Estimates from a network trained on simulations for possibly hypothetical materials.

Calculations on a two-layer Sr2CuO2Br2 slab with ML-r2SCAN+rVV10 (remark: this method failed a lab check) yield a work of separation of 0.30 J/m².